# Values estimated by a neural network for real and hypothetical materials

BaSnRuO₅ (P-1, #2); ML-r2SCANh; electronic permittivity 5.28
YGeNbO₆ (Pnma, #62); ML-r2SCANh; electronic permittivity 4.27
BaSrCa₄Ge₃B₄O₁₈ (P-1, #2); ML-r²SCAN; electronic permittivity 3.10
Fr₂PdF₄ (P-1, #2); ML-r2SCAN+U and HSE06; electronic permittivity 2.43
calcium sulphate (P2₁/c, #14); ML-r2SCANh; electronic permittivity 2.63
Cd₂Zn₂TeSe₃ (C2, #5); ML-HSEsol; electronic permittivity 6.47
LiSb₃BrClO₄ (Fddd, #70); ML-r²SCAN; electronic permittivity 4.91
BaFe₂O(BO₃)₂ (R32, #155); ML-r2SCAN+U and HSE06; electronic permittivity 2.80
MnIn₂Se₂S₂ (Immm, #71); ML-HSE; electronic permittivity 7.34
CaNiSnO4 (Imma); ML-r²SCAN; electronic permittivity 3.84
Li₄CrO₅ (C2/c, #15); ML-r²SCAN; electronic permittivity 4.64
K₅TiWO₂F₁₁ (P-1, #2); ML-HSE; electronic permittivity 2.11
TlGa₂N₃ (Cmc2₁, #36); ML-HSE; electronic permittivity 6.88
Be₆Ge₄SeS₁₂ (Iba2, #45); ML-HSE; electronic permittivity 5.81
KLiBaCaF₆ (F-43m, #216); ML-r²SCAN; electronic permittivity by r2SCAN 2.24
AlWO(PO4)2 (P4/ncc); ML-r2SCAN+U and HSE06; electronic permittivity 2.75